Formula	Symmetry	Theory	Zero-point vibrational energy (ZPVE) [meV atom⁻¹]
PbSiTe3	Cc	ML-r2SCAN+rVV10	23.7